| Formula | Functional | Remark | V$_{t}$ shift [V] |
|---|---|---|---|
| amorphous SiO2/HfO2 with an oxide layer of 75% Ta and 25% Sn | ML-r²SCAN | a learned potential made the glass; this method failed a lab check; the HfO2 is largely crystalline | -0.218 |
| amorphous SiO2/HfO2 with an oxide layer of 75% In and 25% Ca | ML-r²SCAN | a learned potential made the glass; this method failed a lab check; the HfO2 is largely crystalline | -0.399 |
| amorphous SiO2/HfO2 with an oxide layer of Ho | ML-r²SCAN | a learned potential made the glass; this method failed a lab check; the HfO2 is largely crystalline | -0.340 |
| amorphous SiO2/HfO2 with an oxide layer of 75% Sn and 25% U | ML-r²SCAN | a learned potential made the glass; this method failed a lab check; the HfO2 is largely crystalline | -0.071 |
| (Nd,Ge)O$_{x}$-inserted amorphous SiO$_{2}$/HfO$_{2}$ (inserted cations: 75% Nd, 25% Ge) | ML-r²SCAN | a learned potential made the glass; this method failed a lab check; the HfO2 is largely crystalline | -0.460 |
| amorphous SiO2/HfO2 with an oxide layer of 50% Lu and 50% Th | ML-r²SCAN | a learned potential made the glass; this method failed a lab check; the HfO2 is largely crystalline | -0.285 |
| (Ho,Ra)O$_{x}$-inserted amorphous SiO$_{2}$/HfO$_{2}$ (inserted cations: 50% Ho, 50% Ra) | ML-r²SCAN | a learned potential made the glass; this method failed a lab check; the HfO2 is largely crystalline | -0.738 |
| amorphous SiO2/HfO2 with an oxide layer of P, at 3.6×10¹⁴ cations/cm² | ML-r²SCAN | a learned potential made the glass; this method failed a lab check; the HfO2 is largely crystalline | -0.478 |
| (Rb,Tb)O$_{x}$-inserted amorphous SiO$_{2}$/HfO$_{2}$ (inserted cations: 50% Rb, 50% Tb) | ML-r²SCAN | a learned potential made the glass; this method failed a lab check; the HfO2 is largely crystalline | -1.210 |
| amorphous SiO2/HfO2 with an oxide layer of 75% Ac and 25% Nb | ML-r²SCAN | a learned potential made the glass; this method failed a lab check; the HfO2 is largely crystalline | -0.502 |
| (Y,Tc)O$_{x}$-inserted amorphous SiO$_{2}$/HfO$_{2}$ (inserted cations: 75% Y, 25% Tc) | ML-r²SCAN | a learned potential made the glass; this method failed a lab check; the HfO2 is largely crystalline | -0.362 |
| amorphous SiO2/HfO2 with an oxide layer of 75% Ba and 25% Sn | ML-r²SCAN | a learned potential made the glass; this method failed a lab check; the HfO2 is largely crystalline | -1.099 |
| (C,Tl)O$_{x}$-inserted amorphous SiO$_{2}$/HfO$_{2}$ (inserted cations: 75% C, 25% Tl) | ML-r²SCAN | a learned potential made the glass; this method failed a lab check; the HfO2 is largely crystalline | -0.960 |
| (Lu,Ca)O$_{x}$-inserted amorphous SiO$_{2}$/HfO$_{2}$ (inserted cations: 50% Lu, 50% Ca) | ML-r²SCAN | a learned potential made the glass; this method failed a lab check; the HfO2 is largely crystalline | -0.595 |
| amorphous SiO$_{2}$/HfO$_{2}$ stack with an oxide layer whose cations are 50% germanium and 50% yttrium at a combined areal density of 3.6×10¹⁴ cm⁻² | ML-r²SCAN | a learned potential made the glass; this method failed a lab check; the HfO2 is largely crystalline | -0.190 |
| amorphous SiO2/HfO2 with an oxide layer of 50% Ga and 50% Rb | ML-r²SCAN | a learned potential made the glass; this method failed a lab check; the HfO2 is largely crystalline | -1.015 |
| amorphous SiO$_{2}$/HfO$_{2}$ stack with an oxide layer whose cations are 50% radium and 50% zirconium at a combined areal density of 10.9×10¹⁴ cm⁻² | ML-r²SCAN | a learned potential made the glass; this method failed a lab check; the HfO2 is largely crystalline | -0.739 |
| amorphous SiO$_{2}$/HfO$_{2}$ stack with an oxide layer whose cations are 50% tin and 50% thulium at a combined areal density of 3.6×10¹⁴ cm⁻² | ML-r²SCAN | a learned potential made the glass; this method failed a lab check; the HfO2 is largely crystalline | -0.134 |
| amorphous SiO$_{2}$/HfO$_{2}$ stack with an oxide layer whose cations are 50% ytterbium and 50% zirconium at a combined areal density of 3.6×10¹⁴ cm⁻² | ML-r²SCAN | a learned potential made the glass; this method failed a lab check; the HfO2 is largely crystalline | -0.148 |
| amorphous SiO2/HfO2 with an oxide layer of 50% Sm and 50% Ta, at 10.9×10¹⁴ cations/cm² | ML-r²SCAN | a learned potential made the glass; this method failed a lab check; the HfO2 is largely crystalline | -0.246 |
| SiO$_{2}$/HfO$_{2}$ (amorphous, dipole layer: Be oxide) | ML-r²SCAN | a learned potential made the glass; this method failed a lab check; the HfO2 is largely crystalline | 0.054 |
| amorphous SiO2/HfO2 with an oxide layer of 75% Tb and 25% Eu | ML-r²SCAN | a learned potential made the glass; this method failed a lab check; the HfO2 is largely crystalline | -0.424 |
| (Pm,Ag)O$_{x}$-inserted amorphous SiO$_{2}$/HfO$_{2}$ (inserted cations: 75% Pm, 25% Ag) | ML-r²SCAN | a learned potential made the glass; this method failed a lab check; the HfO2 is largely crystalline | -0.773 |
| (Sn,Ta)O$_{x}$-inserted amorphous SiO$_{2}$/HfO$_{2}$ (inserted cations: 75% Sn, 25% Ta) | ML-r²SCAN | a learned potential made the glass; this method failed a lab check; the HfO2 is largely crystalline | -0.092 |
| (Sn,La)O$_{x}$-inserted amorphous SiO$_{2}$/HfO$_{2}$ (inserted cations: 75% Sn, 25% La) | ML-r²SCAN | a learned potential made the glass; this method failed a lab check; the HfO2 is largely crystalline | -0.196 |
| amorphous SiO2/HfO2 with an oxide layer of Nb, at 3.6×10¹⁴ cations/cm² | ML-r²SCAN | a learned potential made the glass; this method failed a lab check; the HfO2 is largely crystalline | -0.238 |
| (La,Zr)O$_{x}$-inserted amorphous SiO$_{2}$/HfO$_{2}$ (inserted cations: 75% La, 25% Zr) | ML-r²SCAN | a learned potential made the glass; this method failed a lab check; the HfO2 is largely crystalline | -0.522 |
| (Dy,Po)O$_{x}$-inserted amorphous SiO$_{2}$/HfO$_{2}$ (inserted cations: 50% Dy, 50% Po) | ML-r²SCAN | a learned potential made the glass; this method failed a lab check; the HfO2 is largely crystalline | -0.721 |
| amorphous SiO$_{2}$/HfO$_{2}$ stack with a layer of rubidium oxide at a cation areal density of 10.9×10¹⁴ cm⁻² | ML-r²SCAN | a learned potential made the glass; this method failed a lab check; the HfO2 is largely crystalline | -2.192 |
| (Ag,W)O$_{x}$-inserted amorphous SiO$_{2}$/HfO$_{2}$ (inserted cations: 75% Ag, 25% W) | ML-r²SCAN | a learned potential made the glass; this method failed a lab check; the HfO2 is largely crystalline | -0.866 |
| amorphous SiO2/HfO2 with an oxide layer of 75% Tl and 25% Sr | ML-r²SCAN | a learned potential made the glass; this method failed a lab check; the HfO2 is largely crystalline | -1.179 |
| amorphous SiO$_{2}$/HfO$_{2}$ stack with a layer of strontium oxide at a cation areal density of 3.6×10¹⁴ cm⁻² | ML-r²SCAN | a learned potential made the glass; this method failed a lab check; the HfO2 is largely crystalline | -1.148 |